Estimated by a model fitted to DFT

1. antiferrodistortive SrTiO3, interstitial Cu next to interstitial F: ML-estimated HSE06 binding energy (positive if they attract) (Cu_i(+1) + F_i(-1) → Cu_i–F_i(0)) 0.2 eV